Estimated by a model fitted to DFT

* Pm-3m NbIr3(100) on Cmcm Pd3S(001): ML-r2SCAN+rVV10 work of separation W$_{sep}$ 3.91 J/m^2
* Fd-3m TiW(111) [bcc (111)] on P63/mmc Ta2GaC(0001): ML-r2SCAN+rVV10 work of separation W$_{sep}$ 4.91 J/m^2
* Pnma NiGe(001) on R-3m GaGeTe(0001): ML-r2SCAN+rVV10 (remark: this method failed a lab check: work of separation) work of separation W$_{sep}$ 0.42 J/m^2
* hexagonal YSi$_2$(10$\bar{1}$1) on top of orthorhombic Mo$_2$C(010): ML-r2SCAN+rVV10 work of separation W$_{sep}$ 3.41 J/m^2